Machine-learning estimates, not calculations

Within ML-r2SCAN+rVV10, rhombohedral CaCN2(01-12) with a CsCl-type TbMg(100) overlayer (remark: this method failed a lab check: work of separation) is found to have a work of separation of 1.1 J/m². Fm-3m HfB12(110) on Pm-3m BaSnO3(110) was studied in ML-r2SCAN+rVV10 (remark: this method failed a lab check: work of separation), where its work of separation equals 3.3 J/m². Within ML-r2SCAN+rVV10, cubic InSb(110) with a TiAl3-type NbGa3(101) overlayer (remark: this method failed a lab check: work of separation) is found to have a work of separation of 1.4 J/m². cubic Sc4C3(110) with a monoclinic Cu2GeS3(010) overlayer was studied in ML-r2SCAN+rVV10, where its work of separation equals 2.8 J/m². Within ML-r2SCAN+rVV10, tetragonal Dy2O2Te(103) with a L12 Ni3Si(100) overlayer (remark: this method failed a lab check: work of separation) is found to have a work of separation of 2 J/m². Within ML-r2SCAN+rVV10, orthorhombic LaRhO3(100) with a cubic perovskite KMgH3(110) overlayer is found to have a work of separation of 3 J/m². rhombohedral Ni3Se2(01-12) with a cubic BaMoO3(100) overlayer was studied in ML-r2SCAN+rVV10, where its work of separation equals 1 J/m². Re(0001) on ZrSiO4(100) (zircon structure) was studied in ML-r2SCAN+rVV10 (remark: this method failed a lab check: a work of adhesion's change between two substrates), where its work of separation equals 1 J/m². cubic Laves phase NdMg2(110) with a body-centered cubic Mo(110) overlayer was studied in ML-r2SCAN+rVV10, where its work of separation equals 2.9 J/m². mullite-type Bi2Al4O9(010) with an orthorhombic ZrGe2(010) overlayer was studied in ML-r2SCAN+rVV10 (remark: this method failed a lab check: work of separation), where its work of separation equals 1.5 J/m². P63mc CdBr2(0001) on R-3m RbHoO2(0001) was studied in ML-r2SCAN+rVV10, where its work of separation equals 0.2 J/m². orthorhombic LaAsTe(001) with a hexagonal ScB2(11-20) overlayer was studied in ML-r2SCAN+rVV10 (remark: this method failed a lab check: work of separation), where its work of separation equals 1.5 J/m².